Estimated by a model fitted to DFT

We ran surrogate r2SCAN+rVV10 on P63/mmc Ru(10-11) on Pna21 MgSiN2(010) (remark: this method failed a lab check: work of separation) and found that its work of separation is 2.51 J/m². We ran surrogate r2SCAN+rVV10 on I4/mcm CoSn2(101) on Pm-3m FeNi3(111) and found that its work of separation is 2.78 J/m².